* CrSnO3 in P1, triclinic: ML-r²SCAN+U C13 93 GPa
* Nb3NiPd3Pt3Rh2 in P-6m2, hexagonal: ML-r²SCAN average imaginary part of the interband relative permittivity (800–2500 nm) 37
* ScNb4S8 in R-3m: ML-r²SCAN product of resistivity and electron mean free path along the least favourable axis 88 ×10⁻¹⁶ Ω m²
* Sb2Te2S in R3m: ML-r²SCAN+rVV10 max. phononic bandgap width 6 1/cm